compound; space group; functional; remark; result
FeSi₂Ir; P4/mmm, No. 123; ML-r2SCAN; -; predicted band-gap energy 0.00 eV
BaSr₂AlO(112) surface; P4/mmm, No. 123; ML-r²SCAN+rVV10; -; vacuum work function 2.39 eV
VPd2 on Ge(110); -; ML-r²SCAN with HSE06 band edges; this method failed a lab check; electron barrier height 0.63 eV
monolayer phosphorene on Fe(110); -; ML-r²SCAN+rVV10; -; unrelaxed work of separation W_sep 3.87 J/m²
junction between Hg₀.₆₈₇₅Zn₀.₂₅Cd₀.₀₆₂₅Te and Hg₀.₂₅Cd₀.₆₂₅Mg₀.₁₂₅Te, coherently strained to (001)-oriented Zn₀.₁₂₅Cd₀.₈₇₅Te; -; ML-HSE06 + SOC; this method failed a lab check; conduction-band offset (Hg₀.₂₅Cd₀.₆₂₅Mg₀.₁₂₅Te minus Hg₀.₆₈₇₅Zn₀.₂₅Cd₀.₀₆₂₅Te) 0.52 eV
C₁₁H₁₄ClN₃O₂S; P1̄, No. 2; ML-r2SCAN; -; directionally averaged lattice thermal conductivity κl at 300 K for a monoisotopic composition (Peierls–Boltzmann equation, r2SCAN) 1.35 W/m·K
Ra₂TiO₄; P4₂/mbc, No. 135; ML-r2SCAN; -; high-frequency relative permittivity 4.53
bilayer CrOCl; -; ML-r²SCAN+rVV10; this method failed a lab check; separation work 0.238 J/m²
Ti-Si-O glass (cation ratio Ti:Si = 92:8); -; ML-r2SCAN; a learned potential made the glass; static relative permittivity 27.5
BiHfVO6; P21212; ML-r2SCAN; -; hole effective mass mh* 1.96 m0
a-SiO₂/a-HfO₂ (oxide layer: 50% Ra + 50% Pm); -; ML-r2SCAN; "a learned potential made the glass; this method failed a lab check; the HfO2 is largely crystalline"; threshold voltage shift -0.859 V
Ge-Se-Sb glass (28 at.% Se and 24 at.% Sb, balance Ge); -; ML-r²SCAN+rVV10; a learned potential made the glass; energy of formation 0.02 eV per atom